Estimates for ideal, clean interfaces

Calculations on Pnma TiB(001) on top of Fm-3m GeTe(111) with surrogate r²SCAN+rVV10 (remark: this method failed a lab check: work of separation) yield an ideal work of separation of 2.29 J/m^2.
With surrogate r²SCAN+rVV10, we obtain for Pm-3m Ba<sub>3</sub>SnO(100) on top of Fd-3m CoAl<sub>2</sub>O<sub>4</sub>(100) (remark: this method failed a lab check: work of separation) an ideal work of separation of 2.38 J/m^2.
With surrogate r²SCAN+rVV10, we obtain for P-6m2 NbN(10-11) on Pnma Pt3Ge2(001) an ideal work of separation of 3.08 J/m^2.
With surrogate r²SCAN+rVV10, we obtain for Im-3m V(110) on top of Fd-3m Si(100) (remark: this method failed a lab check: work of separation) an ideal work of separation of 3.48 J/m^2.
With surrogate r²SCAN+rVV10, we obtain for P-42<sub>1</sub>c Pd<sub>4</sub>Se(100) on top of Fm-3m Cu(111) an ideal work of separation of 3.36 J/m^2.
Calculations on C2/c SnNb<sub>2</sub>O<sub>6</sub>(100) on top of Fm-3m PrN(100) with surrogate r²SCAN+rVV10 yield an ideal work of separation of 0.75 J/m^2.
With surrogate r²SCAN+rVV10, we obtain for Pnma IrGe(011) on top of Cmcm TaB(111) an ideal work of separation of 3.77 J/m^2.
Calculations on Im-3m V(110) on top of P3<sub>1</sub>21 GaAsO<sub>4</sub>(01-12) with surrogate r²SCAN+rVV10 (remark: this method failed a lab check: work of separation) yield an ideal work of separation of 3.98 J/m^2.
With surrogate r²SCAN+rVV10, we obtain for Fm-3m Au(100) on top of P6<sub>2</sub>22 NbSi<sub>2</sub>(10-10) an ideal work of separation of 2.82 J/m^2.
With surrogate r²SCAN+rVV10, we obtain for Ru(0001) on NaTaO3(010) (orthorhombic perovskite structure) (remark: this method failed a lab check: a work of adhesion's change between two substrates) an ideal work of separation of 0.94 J/m^2.
With surrogate r²SCAN+rVV10, we obtain for I4/mcm Nb<sub>5</sub>Si<sub>3</sub>(101) on top of Pm-3m HfIr<sub>3</sub>(111) an ideal work of separation of 4.9 J/m^2.
With surrogate r²SCAN+rVV10, we obtain for Immm Nb<sub>3</sub>B<sub>4</sub>(001) on top of R3m NiS(10-11) an ideal work of separation of 3.47 J/m^2.
Calculations on P-6m2 NbN(10-10) on I-42d AgInTe2(001) with surrogate r²SCAN+rVV10 (remark: this method failed a lab check: work of separation) yield an ideal work of separation of 0.53 J/m^2.
With surrogate r²SCAN+rVV10, we obtain for Fm-3m CoSi2(111) on P63mc AlN(0001)A (remark: this method failed a lab check: work of separation) an ideal work of separation of 3.58 J/m^2.
With surrogate r²SCAN+rVV10, we obtain for Fm-3m NbN(100) on top of P-6m2 GaSe(0001) (remark: this method failed a lab check: work of separation) an ideal work of separation of 0.77 J/m^2.
With surrogate r²SCAN+rVV10, we obtain for I4/m Ti<sub>5</sub>Te<sub>4</sub>(100) on top of I-42d AgAlSe<sub>2</sub>(101) (remark: this method failed a lab check: work of separation) an ideal work of separation of 0.32 J/m^2.
Calculations on P-3m1 Pr<sub>2</sub>O<sub>2</sub>Se(01-11) on top of P4/nmm SrTiN<sub>2</sub>(001) with surrogate r²SCAN+rVV10 yield an ideal work of separation of 0.87 J/m^2.
With surrogate r²SCAN+rVV10, we obtain for the CuPd(110)/CaCO<sub>3</sub>(10−14) interface (remark: this method failed a lab check: a work of adhesion's change between two substrates) an ideal work of separation of 0.73 J/m^2.
With surrogate r²SCAN+rVV10, we obtain for I-43d Y<sub>2</sub>C<sub>3</sub>(100) on top of Fm-3m Ag(100) an ideal work of separation of 1.59 J/m^2.
Calculations on P4/mmm TaRu(110) on Im-3m Na(110) with surrogate r²SCAN+rVV10 yield an ideal work of separation of 1.53 J/m^2.
Calculations on P4/mmm MnIr(101) on top of P6<sub>3</sub>/mmc Ta<sub>3</sub>AlC<sub>2</sub>(0001) with surrogate r²SCAN+rVV10 yield an ideal work of separation of 5.01 J/m^2.
With surrogate r²SCAN+rVV10, we obtain for Fm-3m ThP(100) on top of Fm-3m Fe<sub>3</sub>Al(100) an ideal work of separation of 3.03 J/m^2.
With surrogate r²SCAN+rVV10, we obtain for F-43m Li<sub>2</sub>AgSb(100) on top of Imm2 SrSi<sub>6</sub>N<sub>8</sub>(100) an ideal work of separation of 1.45 J/m^2.
Calculations on P42/n Hf3Ge(110) on P63mc AlN(11-20) with surrogate r²SCAN+rVV10 (remark: this method failed a lab check: work of separation) yield an ideal work of separation of 3.4 J/m^2.